{"compound": "BaZr6O12", "space_group": "C2/m", "method": "ML-r2SCAN+U", "hole effective mass [m₀]": 3.6}
{"compound": "KNpWO6", "space_group": "Imma", "method": "ML-r²SCAN", "hole effective mass [m₀]": 5.4}